Rough figures, taken from calculations and perturbed at random.

This section concerns cubic LaS(100) on a tetragonal MoSi₂(001) substrate, whose work per unit area to separate the interface into two free surfaces in approximate r²SCAN+rVV10 is about 1.89 J/m2.
The Ec(In₂Se₃-tet) - Ec(PtS₂) for a bilayer with In2Se3-tet on top of PtS₂, according to approximate r²SCAN+rVV10 with HSE06 band edges, is about 0.3 eV.
Density functional theory with approximate HSE puts the association energy (neutral pair from neutral constituents, positive = bound) for F substituting for O paired with Sn substituting for Zn in ZnO at 1.3 eV.
The approximate HSE prediction for the association energy (neutral pair from neutral constituents, positive = bound) of As substituting for Ge paired with Sb substituting for Ge in rutile GeO₂ is about 0.8 eV.
In the case of the ZnₓMg₁₋ₓS (x = 0.1875)/Zn₀.₁₂₅Cd₀.₅Mg₀.₃₇₅S heterojunction (substrate: ZnSe(001)), the Ec(Zn₀.₁₂₅Cd₀.₅Mg₀.₃₇₅S) - Ec(Zn₀.₁₈₇₅Mg₀.₈₁₂₅S) from approximate HSE06 + spin-orbit coupling is -0.74 eV.
For a system consisting of C solute in Pd at 900 K, the approximate r²SCAN segregation free energy at grain boundaries (ΔF_seg) is about -0.29 eV.
Result for a Ge vacancy defect in rutile GeO₂ (remark: v_Ge(0) can rearrange into a lower defect; the host may rearrange around v_Ge(0); the host may rearrange around v_Ge(-1); v_Ge can rearrange into a lower defect), approximate HSE level, charge-state transition level (0/1−) referenced to the VBM: about 2.43 eV.
We report the approximate HSE E_mig along [0 0 1] for interstitial Ag (Agᵢ) diffusion in zircon-type HfSiO₄ (neutral, unpaired electrons: 1) as 0.82 eV.
For the metastable charge-state transition level (2−/3−) under the CBM for Zn substituting for Ga paired with a Ga vacancy defect in monoclinic Ga₂O₃ (remark: Zn_Ga–v_Ga(-3) may not be converged; Zn_Ga–v_Ga can rearrange into a lower defect), the approximate HSE value is 2.17 eV.
Density functional theory with approximate HSE puts the charge-state transition level (2+/1+) under the CBM for Mg substituting for Ti in anatase (TiO₂) (remark: the host may rearrange around Mg_Ti(+2); the host may rearrange around Mg_Ti(+1)) at 3.18 eV.
We consider the B-for-Al or B-for-Ga substitution at the heterointerface of Al₀.₂₅Ga₀.₇₅As on (001)-oriented GaAs (at a coverage of 1.56 × 10¹⁴ atoms cm⁻²), for which the approximate r²SCAN segregation energy E_seg from the Al₀.₂₅Ga₀.₇₅As interior is about -0.05 eV.
The entry for As substituting for Si paired with an interstitial F atom in zinc-blende Si₀.₅Ge₀.₅ (modeled as an ordered alloy) (remark: F_i can rearrange into a lower defect) records the approximate HSE association energy (Fermi energy at the conduction band edge, positive = bound) as about 0.7 eV.
Going by approximate HSE, the association energy (Zr(Hf) (q = -1) + Zr(Hf) (q = 0) -> (Zr(Hf)–Zr(Hf)) (q = -1), positive = bound) for Zr substituting for Hf paired with Zr substituting for Hf in m-HfO₂ should be -0.01 eV.
What does approximate HSE06 + spin-orbit coupling give for the Ec(Zn₀.₈₇₅Cd₀.₁₂₅S₀.₃₁₂₅Se₀.₆₈₇₅) - Ec(Zn₀.₀₆₂₅Mg₀.₉₃₇₅S) of the ZnₓMg₁₋ₓS (x = 0.0625)/Zn₀.₈₇₅Cd₀.₁₂₅S₀.₃₁₂₅Se₀.₆₈₇₅ heterojunction (substrate: ZnSe(001))? -0.64 eV.
Here the electron Schottky barrier shift ΔφBn for Ga for Ge in the film (site 11, with 8 Ti and 1 Ge as neighbours) at a contact of amorphous Ti0.50Ge0.50 on Ge, sample 1 is given by approximate r²SCAN (VASP, relaxed) as about -0.10 eV.
According to approximate r²SCAN+rVV10, the work per unit area to separate the interface into two free surfaces for cubic Pd₃Sn(111) on a monoclinic Te₂O₅(001) substrate (remark: this method failed a lab check: work of separation) equals 1.1 J/m2.
When Ca substituting for Al paired with F substituting for O in alpha-Al₂O₃ (R-3c) is treated with approximate r²SCAN, the energy of the lowest-lying structure found with net charge 0 and pair distance 3.56 Å, referenced to the closest pair is about 0.9 eV.
